Predictions of a model fitted to DFT (not simulated directly)

ML-r2SCAN gives AgGaHgTe$_{3}$ (C222$_{1}$) an electronic dielectric permittivity ε$_{el}$ (r2SCAN meta-GGA) of 11.6.